Compound & Space group & Case & Method & Median heat-carrier speed [km s⁻¹] \\
\hline
monoclinic RbSnF$_{3}$ & P2$_{1}$/c & T/K = 300 & ML-r2SCAN & 1.43 \\
BiAl2ScO6 & P-1 & at 300 K & ML-r2SCAN+U & 3.04 \\
monoclinic YIn$_{3}$Si$_{2}$CN$_{8}$ & Pm & T/K = 300 & ML-r2SCAN & 3.06 \\
tetragonal AlZn$_{6}$In$_{2}$P$_{3}$N$_{12}$ & I$\bar{4}$ & T/K = 300 & ML-r2SCAN & 3.92 \\
tetragonal K$_{2}$CeNb$_{2}$SO$_{7}$ & P4/nmm & T/K = 300 & ML-r2SCAN & 2.91 \\
SrMgP3O2N5 & P21/c & at 300 K & ML-r2SCAN & 3.61 \\
monoclinic HgMnIn$_{4}$S$_{8}$ & Cm & T/K = 300 & ML-r2SCAN+rVV10 & 1.73 \\
orthorhombic Na$_{12}$Li$_{2}$AgCl$_{15}$ & Imma & T/K = 300 & ML-r2SCAN+rVV10 & 2.24 \\
monoclinic Na$_{2}$Pb$_{3}$HfS$_{6}$ & C2/m & T/K = 300 & ML-r2SCAN+rVV10 & 1.75 \\
tetragonal GeZnTe$_{2}$ & I$\bar{4}$2d & T/K = 300 & ML-r2SCAN+rVV10 & 1.57 \\
triclinic Tl$_{8}$Al$_{4}$Si$_{2}$Te$_{3}$Se$_{11}$ & P1 & T/K = 300 & ML-r2SCAN & 1.008 \\
rhombohedral Sr$_{2}$YVO$_{6}$ & R3 & T/K = 300 & ML-r2SCAN & 2.69 \\